formula & symmetry & functional & lead of parallel spins over the best other order [meV per magnetic atom] \\
\hline
Eu$_{2}$SiO$_{4}$ & P2$_{1}$/c & ML-r2SCAN & 4 \\